Calculated results with some random noise added

Calculations on the F_O–Ga_Zr complex in monoclinic O2Zr with approximate DFT-HSE06 yield a complex binding energy for neutral pair from neutral constituents (positive = bound) of 4.84 eV.
Calculations on the B_Al–Zr_Al complex in AlN with approximate DFT-HSE06 yield a complex binding energy for B_Al× + Zr_Al× -> (B_Al–Zr_Al)× (positive = bound) of 0.32 eV.
With approximate DFT-r2SCAN, we obtain for Cl diffusing interstitially in GaP (singly positive) a three-dimensional migration energy of 0.9 eV.
With approximate DFT-r2SCAN, we obtain for Si diffusing interstitially in OZn (net charge +4) an energy barrier for migration within the (0 0 1) plane of 2.61 eV.
Calculations on V_Co-mediated Ge_Co diffusion in fluorite-type CoSi2 with approximate DFT-r2SCAN (remark: In r2SCAN the search met a form with two or more host atoms on other elements' sites, 1.7 eV under the path's top) yield a three-dimensional migration energy of 2.59 eV.
Calculations on Ga on In's site next to Ga on In's site in bixbyite In2O3 in Ia-3 with approximate DFT-HSE06 yield a complex binding energy for Ga_In× + Ga_In× -> (Ga_In–Ga_In)× (positive = bound) of -0.29 eV.
Calculations on the F_S–Nb_Mo complex in molybdenite (MoS2) in P63/mmc with approximate DFT-HSE06 yield a complex binding energy for F_S× + Nb_Mo′ -> (F_S–Nb_Mo)′ (positive = bound) of 0.9 eV.
With approximate DFT-HSE06, we obtain for Cr diffusing interstitially in α-quartz GeO2 (doubly positive, unpaired electrons: 4) a migration barrier Em in the [0 0 1] direction of 0.1 eV.
Calculations on the C_O–Ga_Hf complex in HfO4Zr in Pc (ordered alloy structure) with approximate DFT-HSE06 yield a (+3/+1) level relative to the valence band maximum of 2.76 eV.
Calculations on the N_i–N_i complex in baddeleyite-type HfO2 with approximate DFT-HSE06 (remark: the host may rearrange around N_i–N_i(-4); N_i–N_i(-4) may not be converged; N_i–N_i(-6) can rearrange into a lower defect; N_i–N_i(-6) is lower with its parts further apart; the host may rearrange around N_i–N_i(-6); N_i–N_i(-6) may not be converged) yield a (-4/-6) level relative to the valence band maximum of 4.87 eV.
Calculations on Cu diffusing interstitially in diamond-cubic C (net charge 0, unpaired electrons: 1) with approximate DFT-r2SCAN yield a three-dimensional migration energy of 0.4 eV.
Calculations on As on Ga's site next to B on Ga's site in zinc-blende GaAs in F-43m with approximate DFT-HSE06 yield a complex binding energy for n-type limit, EF = Ec (positive = bound) of 0.12 eV.
With approximate DFT-HSE06, we obtain for the Na_Ca–V_Ca complex in CaF2 in Fm-3m (remark: Na_Ca–v_Ca(-3) may not be converged) a (-2/-3) level relative to the valence band maximum of 2.57 eV.
Calculations on the F_O–N_O complex in rhombohedral perovskite AlLaO3 with approximate DFT-HSE06 yield a complex binding energy for F_O• + N_O′ -> (F_O–N_O)× (positive = bound) of 0.47 eV.
Calculations on the La_Hf–Ti_Hf complex in zircon-type HfO4Si with approximate DFT-HSE06 yield a (+2/+1) level relative to the valence band maximum of 0.15 eV.
With approximate DFT-HSE06, we obtain for the F_O–Fe_Ga complex in monoclinic Ga2O3 a complex binding energy for n-type limit, EF = Ec (positive = bound) of 0.72 eV.
Calculations on the C_S–Nb_W complex in tungstenite (S2W) in P63/mmc with approximate DFT-HSE06 yield a complex binding energy for C_S× + Nb_W′ -> (C_S–Nb_W)′ (positive = bound) of -0.52 eV.
With approximate DFT-HSE06, we obtain for N on C's site next to interstitial F in 4H-SiC in P63mc a complex binding energy for N_C• + F_i′ -> (N_C–F_i)× (positive = bound) of 0.85 eV.
With approximate DFT-HSE06, we obtain for the V_La–V_O complex in A-type La2O3 (remark: the host may rearrange around v_La–v_O(+1)) a (+1/-1) level relative to the valence band maximum of 1.9 eV.
Calculations on V_Ir-mediated Au_Ir diffusion in Ir with approximate DFT-r2SCAN yield a three-dimensional migration energy of 2.41 eV.
Calculations on Mo on W's site next to P on Se's site in 2H-WSe2 in P63/mmc with approximate DFT-HSE06 yield a complex binding energy for Mo_W× + P_Se′ -> (Mo_W–P_Se)′ (positive = bound) of 0.1 eV.
With approximate DFT-HSE06, we obtain for the V_Ge–Li_i complex in Ge (remark: the atom fills the vacancy) a (-1/-2) level relative to the valence band maximum of 0.44 eV.
Calculations on the point defect Mg_Ti in anatase O2Ti in I41/amd with approximate DFT-HSE06 (remark: the host may rearrange around Mg_Ti(+1)) yield a (+1/0) level relative to the valence band maximum of 1.32 eV.
Calculations on C on O's site next to a vacancy of O in alpha-quartz SiO2 in P3221 with approximate DFT-HSE06 (remark: C_O–v_O(+1) has rearranged away from the named sites; C_O–v_O(0) has rearranged away from the named sites) yield a (+1/0) level's depth below the conduction band minimum of 3.65 eV.